Surrogate-model predictions

At the ML-r2SCAN+rVV10 level, germanium(111) on top of chromium germanium telluride (0001) shows a work of separation W_sep of 0.56 J/m2.